Estimates, from a fitted model

# ML-estimated high-frequency dielectric constant; ML-estimated volume per atom [Å³]; ML-estimated thermal conductivity κ [W/(m K)]
Al0.64Mg0.0052In0.1248B0.23N is 4.39, 10.23, 7.9
K4 Mg6 Mn4 O13 is 2.96, 14.05, 3.11
HCl0.97Br0.03 is 2.38, 19.71, 1.79
ZnEr2S4 is 5.3, 23.3, 2.91
La2 Mn1 O6 Zn1 is 5.4, 11.87, 2.56
trigonal Cr2 Fe1 O8 Rb1 (P-3m1) is 4.21, 16.07, 2.51
Eu2S3 is 7.9, 22.3, 1.92
Al0.23In0.016Cd0.004Ga0.75N is 4.84, 11.32, 23.7
H2S0.08O0.92 is 2.32, 8.21, 1.98
As1 Fe1 Se3 is 11.1, 22.7, 3.13
InBi0.9Sb0.1O3 is 5.5, 14.00, 1.54
Ca3As2O8 is 3.17, 12.64, 2.96
Ge1.25Sn0.75Sb2Te4Se is 36.3, 29.5, 0.475
Cl6 K1 Nb1 is 3.53, 27.8, 0.90
Br3 Tm1 is 3.41, 33.7, 1.31
Ag1 H1 is 7.6, 11.25, 3.47